{"formula": "KErZnO₃(221)", "sg": "Cmcm, no. 63", "xc": "ML-r2SCAN meta-GGA", "γ_surf [J m⁻²]": 0.84}
{"formula": "CaNbAl₃Ga₁₄O₂₉(111)", "sg": "P2₁/c, no. 14", "xc": "ML-r2SCAN meta-GGA", "γ_surf [J m⁻²]": 1.28}
{"formula": "Cd2SeS", "sg": "I-42d", "case": "(102) surface", "xc": "ML-r2SCAN+rVV10", "γ_surf [J m⁻²]": 0.53}
{"formula": "Al₄GaAsP₂(011)", "sg": "Pna2₁, no. 33", "xc": "ML-r2SCAN meta-GGA", "γ_surf [J m⁻²]": 0.82}